Values estimated by a neural network for materials that may not exist (not simulated directly)

We ran ML-r²SCAN+rVV10 with HSE06 band edges on the ScNiSb(100) (F$\bar{4}$3m)/SiO$_2$(01$\bar{1}$1) (P3$_2$21) heterointerface and found that its VBO (ScNiSb − SiO$_2$) is 5.11 eV.
We ran ML-r²SCAN+U on CrSnSbO$_6$ [P$\bar{3}$1c] and found that its ΔE$_f$ is -1.94 eV atom⁻¹.